amorphous silicon-arsenic-tellurium-sulfur (7 at.% Si, 40 at.% As, 29 at.% Te and 24 at.% S) by ML-r²SCAN+D3 (remark: a learned potential made the glass) -> predicted E_g excluding tail states 1.4 eV
amorphous silicon-arsenic-tellurium-selenium (6 at.% Si, 37 at.% As, 23 at.% Te and 34 at.% Se) by ML-r²SCAN+D3 (remark: a learned potential made the glass) -> predicted E_g excluding tail states 1.4 eV
a-Al19Si13.5Ti4O63.5 by ML-r2SCAN meta-GGA (remark: a learned potential made the glass) -> predicted electronic band gap taking tail states into account 3.1 eV
amorphous Sc-doped SiO2 (7 cation % Sc) by ML-HSE06 hybrid DFT (remark: a learned potential made the glass) -> predicted electronic band gap taking tail states into account 6.2 eV